Approximate values from a learned model:

Calculations on tetragonal Pt6Pd21Ir2Bi3Sc3 [No. 87] with ML-r2SCAN yield a predicted band gap of 0.00 eV.

Calculations on a triclinic C10H15LiO2S(001) slab [No. 2] (from the bulk band edges) with ML-HSE06 yield an ionization energy of 5.42 eV.

Calculations on orthorhombic MoFrF6 [No. 71] with ML-r²SCAN+U yield a shear modulus of 6.1 GPa.

With ML-r2SCAN, we obtain for the interchange of one Al atom and one Si atom in hexagonal AlSrSi [No. 187] (charge: 0) an energy to exchange two nearby atoms of 0.51 eV.